Estimated by a model fitted to DFT

| compound | functional | remark | ideal work of separation [J/m²] |
|---|---|---|---|
| R-3m B13C2(01-12) on P63mc InN(10-10) | ML-r²SCAN+rVV10 | this method failed a lab check: work of separation | 3.14 |
| NaInS2(10-14) (R-3m)/Ba2PCl(01-12) (R-3m) junction | ML-r²SCAN+rVV10 | - | 0.46 |
| VN(100) (Fm-3m)/NaN3(01-12) (R-3m) junction | ML-r²SCAN+rVV10 | this method failed a lab check: work of separation | 0.58 |
| NbSi2(10-10) (P6222)/Cu(110) (Fm-3m) junction | ML-r²SCAN+rVV10 | - | 3.45 |
| MoP(10-11) (P-6m2)/NdCd(110) (Pm-3m) junction | ML-r²SCAN+rVV10 | - | 2.9 |
| ThN(111) (Fm-3m)/TiSb2(110) (I4/mcm) junction | ML-r²SCAN+rVV10 | - | 2.41 |
| YSi2(001) (I41/amd)/ZnSnP2(100) (I-42d) junction | ML-r²SCAN+rVV10 | this method failed a lab check: work of separation | 1.35 |
| Y2Ge2O7(001) (P43212)/CaO(100) (Fm-3m) junction | ML-r²SCAN+rVV10 | - | 1.19 |
| WSi2(001) (I4/mmm)/Ni3Sn4(001) (C2/m) junction | ML-r²SCAN+rVV10 | - | 2.45 |
| CoGa3(100) (P42/mnm)/Au(100) (Fm-3m) junction | ML-r²SCAN+rVV10 | - | 2.45 |
| Cu(100) (Fm-3m)/FeCo(110) (Pm-3m) junction | ML-r²SCAN+rVV10 | - | 3.56 |
| LuRh2(111) (Fd-3m)/ScB12(111) (Fm-3m) junction | ML-r²SCAN+rVV10 | - | 5.85 |
| ZnGeP2(101) (I-42d)/TlI(010) (Cmcm) junction | ML-r²SCAN+rVV10 | - | 0.35 |
| Zn(0001)/IrO2(100) stack | ML-r²SCAN+rVV10 | this method has passed no lab check, and failed one on pairs that react | 2.51 |
| Rh(001)/Li3PO4(110) stack | ML-r²SCAN+rVV10 | this method failed a lab check: a work of adhesion's change between two substrates | 0.69 |
| V3Ge(100) (Pm-3n)/Nb(110) (Im-3m) junction | ML-r²SCAN+rVV10 | - | 4.51 |
| ZrNi3(10-11) (P63/mmc)/MnF2(100) (P42/mnm) junction | ML-r²SCAN+rVV10 | this method failed a lab check: work of separation | 1.92 |
| ScPt3(111) (Pm-3m)/Nb2AlC(0001) (P63/mmc) junction | ML-r²SCAN+rVV10 | - | 5.12 |
| AuSn(10-11) (P63/mmc)/HoTe(100) (Fm-3m) junction | ML-r²SCAN+rVV10 | - | 1.46 |
| Sn(101) (I41/amd)/BaTiSi3O9(0001) (P-6c2) junction | ML-r²SCAN+rVV10 | this method failed a lab check: work of separation | 0.96 |
| Re(10-10) (P63/mmc)/PmPo(100) (Fm-3m) junction | ML-r²SCAN+rVV10 | - | 2.54 |
| VIr3(100) (Pm-3m)/Ta2N(0001) (P-31m) junction | ML-r²SCAN+rVV10 | - | 6.96 |
| NdS2(010) (P21/c)/BiOF(001) (P4/nmm) junction | ML-r²SCAN+rVV10 | - | 0.66 |
| Ta3Al2C(110) (P4132)/Ti3AlC(110) (Pm-3m) junction | ML-r²SCAN+rVV10 | - | 4.5 |